Surrogate-model predictions

With ML-predicted hybrid DFT (HSE06), we obtain for the W(Ga)–Vac(As) complex in CuAu-I ordered In0.5Ga0.5As (P-4m2, tetragonal) (ordered alloy phase) (remark: shallow levels aren't counted) a trap level E_t − E_v (+/0) of 0.49 eV.
With estimated hybrid DFT (HSE06), we obtain for the I(O)–Sr(Hf) complex in monoclinic HfO2 (remark: shallow levels aren't counted) a trap level E_t − E_v (3+/+) of 1.2 eV.
Calculations on the F(O)–Zn(Ge) complex in alpha-quartz GeO2 with surrogate hybrid DFT (HSE06) yield a pair binding energy (F(O)^{+} + Zn(Ge)^{-} ⇌ (F(O)–Zn(Ge))^{0}, positive means attraction) of 2.1 eV.
With surrogate hybrid DFT (HSE06), we obtain for the Sn(Zr)–W(Zr) complex in m-ZrO2 a pair binding energy (Sn(Zr)^{2-} + W(Zr)^{-} ⇌ (Sn(Zr)–W(Zr))^{3-}, positive means attraction) of -0.25 eV.
Calculations on the C(O)–Ge(Ga) complex in beta-Ga2O3 (C2/m, monoclinic) with ML-hybrid DFT (HSE06) (remark: shallow levels aren't counted) yield a trap level E_t − E_v (5+/+) of 1.95 eV.
With ML-estimated hybrid DFT (HSE06), we obtain for the Re(Zr)–Si(Hf) complex in ordered Hf0.5Zr0.5O2 (Pc, monoclinic) (ordered alloy phase) a pair binding energy (Re(Zr)^{0} + Si(Hf)^{0} ⇌ (Re(Zr)–Si(Hf))^{0}, positive means attraction) of 0.15 eV.
With surrogate hybrid DFT (HSE06), we obtain for Mg on Si's site next to Si on C's site in 4H-SiC (P63mc) a pair binding energy (Mg(Si)^{+} + Si(C)^{+} + 3 h⁺ ⇌ (Mg(Si)–Si(C))^{5+}, positive means attraction) of 3.01 eV.
With ML-hybrid DFT (HSE06), we obtain for Ga on Si's site next to interstitial vanadium (V, which isn't a vacancy) in diamond cubic Si (Fd-3m) (remark: shallow levels aren't counted) a trap level E_t − E_v (+/0) of 0.88 eV.
With estimated hybrid DFT (HSE06), we obtain for interstitial K next to interstitial Li in α-quartz SiO2 (P3221) (remark: shallow levels aren't counted) a trap level E_t − E_v (2+/0) of 5.03 eV.
Calculations on the K(Sn)–Zn(Sn) complex in romarchite (SnO) with ML-predicted hybrid DFT (HSE06) (remark: shallow levels aren't counted) yield a trap level E_t − E_v (0/−) of 0.15 eV.
With ML-estimated hybrid DFT (HSE06), we obtain for the Fe(Al)–Si(Al) complex in alpha-Al2O3 (remark: shallow levels aren't counted) a trap depth E_c − E_t (2+/+) of 7.42 eV.
Calculations on migration of the B interstitial in ZnO (charge state +1) with ML-DFT (r2SCAN) yield a migration barrier of 1.13 eV.
With ML-hybrid DFT (HSE06), we obtain for the B(Ge)–Cl(Ge) complex in Ge a pair binding energy (B(Ge)^{-} + Cl(Ge)^{+} ⇌ (B(Ge)–Cl(Ge))^{0}, positive means attraction) of 0.41 eV.
Calculations on the La(B)–O(N) complex in zincblende BN with ML-hybrid DFT (HSE06) yield a pair binding energy (La(B)^{+} + O(N)^{+} ⇌ (La(B)–O(N))^{2+}, positive means attraction) of 0.73 eV.
Calculations on H migration by the interstitial mechanism in MoS2 (P63/mmc) (bulk 2H, charge -1) with ML-estimated DFT (r2SCAN) yield a migration barrier of 0.67 eV.
With ML-estimated hybrid DFT (HSE06), we obtain for the Zn(Al)–Zn(Al) complex in AlN (remark: shallow levels aren't counted) a trap level E_t − E_v (+/0) of 0.15 eV.
With surrogate hybrid DFT (HSE06), we obtain for the Ca(In)–Cu(i) complex in InP a pair binding energy (Ca(In)^{-} + Cu(i)^{+} ⇌ (Ca(In)–Cu(i))^{0}, positive means attraction) of 0.49 eV.
With estimated hybrid DFT (HSE06), we obtain for N on As's site next to P on As's site in zinc-blende GaAs (F-43m) a pair binding energy (neutral pair from neutral constituents, positive means attraction) of -0.02 eV.
Calculations on the Si(C)–Na(i) complex in cubic diamond (C) with ML-estimated hybrid DFT (HSE06) yield a pair binding energy (neutral pair from neutral constituents, positive means attraction) of -0.18 eV.
With estimated hybrid DFT (HSE06), we obtain for the Mn(Mg)–Vac(O) complex in MgO a pair binding energy (Mn(Mg)^{-} + Vac(O)^{0} ⇌ (Mn(Mg)–Vac(O))^{-}, positive means attraction) of 0.76 eV.
Calculations on the Al(Sn)–C(O) complex in rutile SnO2 (P42/mnm, tetragonal) with ML-estimated hybrid DFT (HSE06) yield a pair binding energy (Al(Sn)^{-} + C(O)^{2+} ⇌ (Al(Sn)–C(O))^{+}, positive means attraction) of 1.57 eV.